Rough figures, taken from calculations and perturbed at random.

For the binding energy (positive if they attract) (between neutral defects) for the B-Ge pair (B(Ga)–Ge(Ga)) in wurtzite GaN (P63mc, hexagonal), the approximate HSE06 value is -0.1 eV.
The approximate r2SCAN result for the vacancy formation energy of Co migration by the vacancy mechanism in Ag (Fm-3m, fcc, on Ag's site, paired with a vacancy of Ag) is about 1.1 eV.
If approximate HSE06 + SOC is used for InP0.125Sb0.875/Cd0.875Mg0.125S0.1875Te0.8125 on InP0.125Sb0.875(110) (remark: this method failed a lab check: barrier for electrons), the resulting electron barrier from the first layer into the second is 0.5 eV.
This section concerns Mg on Zn's site next to a vacancy of In in InGaZnO4 (P2/m, an ordered alloy) (remark: the host may rearrange around Mg_Zn–v_In(0); Mg_Zn–v_In can rearrange into a lower defect; the host may rearrange around v_In(0)), whose binding energy (positive if they attract) (between neutral defects) in approximate HSE06 is about -0.02 eV.
Next is the Li-Si pair (Li(Al)–Si(Al)) in 2H-AlN, where approximate HSE06 puts the transition level above valence band (0/-1) at about 1.1 eV.
The approximate r2SCAN prediction for the segregation energy (from the interior of In0.5Al0.5As) of Si replacing Al, Ga or In at the interface of In0.5Al0.5As grown on (001) In0.5Ga0.5As (areal density 1.44 × 10¹⁴ cm⁻²) is -0.20 eV.
Evaluating the work of separation for KrF2 (112) deposited on AlGa3N4 (010) [wurtzite (11-20)] with approximate r2SCAN+rVV10 gives about 1.93 J/m².
